Machine-learning estimates, not calculations

formula	functional	remark	work of separation W_sep [J m⁻²]
cubic NdSe(100)/tetragonal Ba2SnO4(001) interface	surrogate r2SCAN+rVV10	this method failed a lab check: work of separation	1.23
Cmcm NbB(010) on Pbca HfO2(001)	surrogate r2SCAN+rVV10	this method failed a lab check: work of separation	2.53